Machine-learning estimates, not calculations

Compound; Theory; Remark; Work of separation [J/m²]
Nb(110)/Sn-terminated orthorhombic perovskite-structured SrSnO3(010); ML-r²SCAN+rVV10; this method failed a lab check: a work of adhesion's change between two substrates; 4.11
Fd-3m LuRh2(110) on Im-3m Ir3Ge7(110); ML-r²SCAN+rVV10; -; 3.68